Machine-learning estimates, not calculations

| Crystal | Space group | System | Functional | Remark | Result |
|---|---|---|---|---|---|
| polar orthorhombic HfO2 | - | Cr_i(+1) | ML-r2SCAN | - | diffusion barrier 2.63 eV |
| wurtzite GaN | - | one Ge atom in place of a host Ga atom immediately neighbouring a single K interstitial | surrogate HSE06 | shallow levels aren't counted | transition level above valence band (+2/0) 3.15 eV |
| 4H-SiC | P63mc | nitrogen substituting for silicon next to substitutional titanium on the silicon sublattice | surrogate HSE06 | - | binding energy (positive if they attract) (N_Si(0) + Ti_Si(0) → N_Si–Ti_Si(0)) 0.45 eV |
| monoclinic ZrO2 | - | F on the O sublattice immediately neighbouring the Ni_i defect | ML-estimated HSE06 | shallow levels aren't counted | transition level for +2/+1 relative to the VBM 2.9 eV |
| Al2O3 | R-3c | vacancy-mediated Li diffusion, corundum, on Al's site, paired with a vacancy of Al, charge -5 | surrogate HSE06 | - | diffusion barrier 2.21 eV |